ML-HSE predicts that Cu2O2F3 (space group C2/c) has a predicted E_gap of 1.20 eV.

ML-r2SCAN+rVV10 with HSE06 band edges predicts that P-6m2 WC(10-10) on P3121 BiPO4(10-10) (remark: this method failed a lab check) has an electron Schottky barrier of 2.14 eV.

ML-r2SCAN+rVV10 predicts that Si9B43N15H33 glass (at.%, 1.893 g/cm3) (remark: a learned potential made the glass) has a ΔE_f of -0.23 eV per atom.

ML-r2SCAN+rVV10 gives K(110)/rhombohedral perovskite-type LaAlO3(11−20) (remark: this method failed a lab check) a work of separation W_sep of 0.48 J m⁻².

ML-HSE predicts that KYVBr6 (space group P-31c) has a predicted E_gap of 4.03 eV.

ML-r²SCAN gives MgFe2GeO6 (space group R3) a shear modulus μ of 96 GPa.

ML-r²SCAN gives the (0001) surface of La2(CN2)3 (space group R-3c) a surface formation energy of 0.56 J m⁻².

ML-r2SCAN+rVV10 predicts that RuAl(110)/orthorhombic perovskite-type LaScO3(010) (remark: this method failed a lab check) has a work of separation W_sep of 1.52 J m⁻².

ML-r2SCAN+rVV10 gives the (100) surface of CsHS6 (space group P-1) a surface formation energy of 0.19 J m⁻².

ML-r2SCAN+rVV10 with HSE06 band edges gives Nb on W's site in WMoS4 (space group P-6m2) (in the growth that favours it most) (remark: further charges may be stable) a midgap formation energy of -0.41 eV.

ML-r²SCAN gives the (110) surface of Ca2MgZnSi4S12 (space group C2/c) an ionization potential of 6.15 eV.

ML-HSE06, on the structure from r2SCANh gives AgAlSiSe4 (space group I-4) an ion-clamped dielectric constant from the HSE06 hybrid functional of 5.84.

ML-r2SCAN+rVV10 predicts that a Pd(100) contact to monolayer MoSi2N4 has a work per unit area to rigidly separate the interface of 0.70 J m⁻².

ML-r2SCAN+rVV10 predicts that the MgNb2O6(100)/NaI(100) interface (remark: this method failed a lab check) has a work of separation W_sep of 0.78 J m⁻².

ML-r²SCAN gives CsK2TaO4 (space group I-42m) a predicted E_gap of 4.37 eV.

ML-r²SCAN gives the (001) surface of HoC2Si2 (space group I4/mmm) a workfunction of 3.25 eV.